Estimates for ideal, clean interfaces

formula & functional & remark & interfacial work of separation [J m⁻²] \\
\hline
monoclinic Ni₃Sn₄(201̄) deposited on body-centered tetragonal In(101) & ML-r2SCAN+rVV10 & - & 1.74 \\
fcc Ac(110) deposited on spinel ZnCr₂O₄(110) & ML-r2SCAN+rVV10 & this method failed a lab check: work of separation & 3.22 \\
cubic Ir(110) deposited on cubic BaNbO₃(111) & ML-r2SCAN+rVV10 & - & 4.01 \\
Fm-3m ScAs(100) on P-6m2 MoP(10-11) & ML-r2SCAN+rVV10 & - & 2.01 \\
cubic CoSi₂(111) deposited on trigonal BaMg₂Bi₂(0001) & ML-r2SCAN+rVV10 & this method failed a lab check: work of separation & 1.24 \\
hexagonal CdS(101̄0) deposited on triclinic HfZrO₄(110) [baddeleyite (110)] & ML-r2SCAN+rVV10 & - & 1.04 \\
hexagonal Co(101̄0) deposited on β′-NbRu(101) & ML-r2SCAN+rVV10 & - & 4.72 \\
tetragonal Ta₂Si(101) deposited on cubic V₃Sb(100) & ML-r2SCAN+rVV10 & - & 4.51 \\
P4/mbm Nb3Si2(110) on P4/mcc TaTe4(100) & ML-r2SCAN+rVV10 & - & 1.98 \\
Ag(001) on Si3N4(10−10) (β-silicon nitride structure) & ML-r2SCAN+rVV10 & this method failed its lab check & 0.87 \\
zinc-blende ZnTe(110) deposited on cubic GeTe(100) & ML-r2SCAN+rVV10 & - & 0.43 \\
rhombohedral CsICl₂(011̄2) deposited on cubic KTaO₃(110) & ML-r2SCAN+rVV10 & - & 0.46 \\
Pm-3m RuAl(100) on P4/mmm TaRu(111) & ML-r2SCAN+rVV10 & - & 6.41 \\
cubic Ir₃Ge₇(100) deposited on cubic NaBr(110) & ML-r2SCAN+rVV10 & this method failed a lab check: work of separation & 0.51 \\
orthorhombic BaAg₂(112) deposited on trigonal SnS₂(0001) & ML-r2SCAN+rVV10 & this method failed a lab check: work of separation & 1.08 \\
Rh(001) on S-ended Ti2SC(0001) (211 MAX structure) & ML-r2SCAN+rVV10 & this method has passed no lab check, and failed one on pairs that react & 2.79 \\
P42/mnm TaO2(100) on P63/m Si3N4(0001) & ML-r2SCAN+rVV10 & this method failed a lab check: work of separation & 2.43 \\
rhombohedral MgPSe₃(0001) deposited on orthorhombic PbO(100) & ML-r2SCAN+rVV10 & - & 0.22 \\
tetragonal Nb₃Si₂(110) deposited on tetragonal AlInP₂(100) [zincblende (110)] & ML-r2SCAN+rVV10 & this method failed a lab check: work of separation & 2.74 \\
P42/mnm MoO2(100) on I4/mmm Ca2ZnN2(001) & ML-r2SCAN+rVV10 & this method failed a lab check: work of separation & 1.06 \\
cubic ScPd₃(100) deposited on cubic MgAl₂O₄(100) & ML-r2SCAN+rVV10 & this method failed a lab check: work of separation & 2.61 \\
cementite-type Cr₃C(011) deposited on tetragonal CoPt(001) & ML-r2SCAN+rVV10 & - & 4.81 \\
B2 HoRh(110) deposited on rhombohedral RbNdSe₂(101̄4) & ML-r2SCAN+rVV10 & this method failed a lab check: work of separation & 1.14 \\
marcasite-type NiSb₂(010) deposited on CsCl-type TlCl(110) & ML-r2SCAN+rVV10 & this method failed a lab check: work of separation & 0.45 \\